{"compound": "Zr2Np2Ag3Rh12C4", "space_group": "No. 139", "method": "ML-r²SCAN", "lowest plasma frequency [eV]": 1.8}
{"compound": "HfNiAuAl", "space_group": "No. 164", "method": "ML-r²SCAN", "lowest plasma frequency [eV]": 2.2}
{"compound": "LaSc2HfN4", "space_group": "P2/m", "method": "ML-r²SCAN", "lowest plasma frequency [eV]": 4.2}
{"compound": "SnTa3S6", "space_group": "No. 193", "method": "ML-r²SCAN", "lowest plasma frequency [eV]": 0.7}